Surrogate-model predictions

formula, space group, system, method, result
AlAs, -, "Ca atom at an interstitial site carrying total charge +2, zinc-blende", ML-estimated r2SCAN, diffusion barrier 1.52 eV
tetragonal ZrO2, -, diffusing Pt interstitials in the +2 charge state, ML-estimated HSE06, rate-limiting migration barrier 2.27 eV
SiC, P63mc, "diffusing W interstitials carrying total charge +3, 4H", ML-r2SCAN, migration barrier 2.5 eV
HfO2, -, "Ni on interstitial sites with charge +1, polar orthorhombic", ML-estimated HSE06, hopping barrier for long-range diffusion 1.75 eV
GaAs, F-43m, "Sn atom at an interstitial site [+1], zinc-blende", ML-predicted r2SCAN, migration energy 1.12 eV
TiO2, I41/amd, "mobile interstitial As with charge +3, anatase", estimated r2SCAN, hopping barrier for long-range diffusion 1.44 eV
zinc-blende GaP, -, "Hf_Ga with a neighbouring V_Ga, q = -2", estimated r2SCAN, rate-limiting migration barrier 2.12 eV
CoSi2, -, "Si-site Ru with an adjacent Si vacancy, fluorite-type", estimated r2SCAN, migration barrier 2.02 eV